Surrogate-model predictions for real and hypothetical materials

Calculations on NaLiGa2Te4 (space group I-4) with ML-r2SCAN+rVV10 yield a hole mass of 0.66 m_e.
Calculations on calcium nitride chloride (space group R-3m) with ML-r²SCAN yield a hole mass of 7.4 m_e.
Calculations on C18H14Cl2OTi (space group P-1) with ML-r2SCAN+rVV10 yield a hole mass of 9.9 m_e.
Calculations on NiTc2O6 (space group C2/c) with ML-r2SCAN+U+rVV10 yield a hole mass of 2.73 m_e.
With ML-r2SCAN+U, we obtain for LiCoPtO4 (space group Imma) a hole mass of 4.0 m_e.
With ML-r²SCAN, we obtain for Al(OH)2F (space group P21/m) a hole mass of 2.93 m_e.
Calculations on Ba2HBr2F (space group P4/nmm) with ML-r²SCAN yield a hole mass of 2.85 m_e.
Calculations on Bi3O2SeSCl (space group P4/nmm) with ML-r2SCAN+rVV10 yield a hole mass of 0.70 m_e.